## Rh(001) on Mo2C(111) (ζ-Fe2N structure)
ML-r2SCAN+rVV10 results
remark: this method failed a lab check
work of separation: 4.59 J/m²